Estimated by a model fitted to DFT

{"formula": "HfZrO4", "sg": "Pc", "case": "As_Zr-V_O pair, an ordered alloy", "xc": "estimated HSE06", "remark": "shallow levels aren't counted", "transition level above valence band (+3/+1) [eV]": 2.93}
{"formula": "monoclinic ZrO2", "case": "B_Zr-Li_i complex", "xc": "ML-predicted HSE06", "remark": "shallow levels aren't counted", "-1/-2 level relative to the VBM [eV]": 4.83}